Rough figures, taken from calculations and perturbed at random

Q: What does approximate HSE06 give for substitutional C on the O site next to a vacancy left by a missing O atom in α-Al2O3 (R-3c) (remark: C_O–v_O(+4) may not be converged)?
A: The transition level above valence band (+4/+2) is 2.14 eV.

Q: What does approximate HSE06 give for magnesium replacing a hafnium atom paired with substitutional titanium on the hafnium sublattice in monoclinic HfO2?
A: The charge-neutral pair binding energy is 0.49 eV.

Q: What does approximate HSE06 give for a complex of N replacing an O atom and a vacancy on the O site in beta-Ga2O3 (C2/m)?
A: The +1/-1 ionization level above the VBM is 3.12 eV.

Q: What does approximate r2SCAN give for interstitial Cu in the +2 charge state in HfZrO4 (ordered ferroelectric, unpaired electrons: 1)?
A: The migration enthalpy (along [1 0 0]) is 2.01 eV.